1. Ra3Ba4AcCoHf7O24 [P3]: ML-r2SCAN m_e* 7.6 mₑ
2. body-centered cubic Mo, isolated Zr solute atom: ML-r2SCAN solution energy E_sol (elemental solute reference) -0.18 eV
3. Be3Si electrode on amorphous HfO2: ML-r2SCAN (remark: a learned potential made the glass; this method failed a lab check) effective workfunction Φ_eff 3.40 eV
4. YSb [Fm-3m]: ML-PBEsol + spin-orbit coupling electrical resistivity at 300 K 21.4 micro-ohm cm